Machine-learning estimates, not calculations

With ML-estimated HSE06, we obtain for Cr_i–Br_O in polar orthorhombic HfO2 in Pca21, No. 29 (remark: shallow levels aren't counted) a double acceptor level (-2/-1) above E_v of 5.36 eV. With ML-HSE06, we obtain for H_i–V_Si in quartz (SiO2) in P3221, No. 154 (remark: shallow levels aren't counted) a donor level (0/+1) above E_v of 2.2 eV. With ML-predicted HSE06, we obtain for Al on La's site next to P on O's site in hexagonal La2O3 in P-3m1 (remark: shallow levels aren't counted) a transition level (+3/+5) above E_v of 2.29 eV. With surrogate HSE06, we obtain for Zr_Sc–C_Sc in cubic Sc2O3 in Ia-3, No. 206 (remark: shallow levels aren't counted) a triple acceptor level (-3/-2) above E_v of 5.05 eV.